Values estimated by a neural network for known or invented materials:

crystal; system; functional; Em [eV]
wolframite-type GaNbO4; O vacancy (V_{O}) diffusion, ion charge: -2, path: the easiest; ML-HSE06 on a learned potential's paths; 1.2